These calculated values have been blurred a little, so none is exact

At the approximate HSE06 level, a nearest-neighbor C_Si–F_i pair in 4H-SiC (remark: the host may rearrange around C_Si–F_i(+1); C_Si–F_i can rearrange into a lower defect) shows a transition level above valence band (+1/-1) of 1.4 eV. At the approximate HSE06 level, a nearest-neighbor Ca_Al–Mg_Al pair in α-Al2O3 shows a transition level above valence band (-1/-2) of 1.25 eV. According to approximate HSE06, Lu on Hf's site next to Sc on Hf's site in monoclinic HfO2 in P21/c (remark: the host may rearrange around Lu_Hf–Sc_Hf(+2); the host may rearrange around Lu_Hf–Sc_Hf(+1)) has a transition level above valence band (+2/+1) of 0.08 eV. According to approximate HSE06, a nearest-neighbor N_O–Va_O pair in sinoite (Si2N2O) (remark: at or just beyond a band edge in HSE06) has a transition level above valence band (-2/-3) of 6.77 eV.